Compound, Space group, Theory, Bulk elastic modulus [GPa]
AgCdGaSe3, I-42d, ML-r2SCAN meta-GGA, 55
cubic nickel copper fluoride Ni₃CuF₆, "Ia3̄, no. 206", ML-r2SCAN+U, 110
Y2MnPd3Si4, P-4m2, ML-r2SCAN meta-GGA, 129
Ti13B12Os8W9, P-3m1, ML-r2SCAN meta-GGA, 284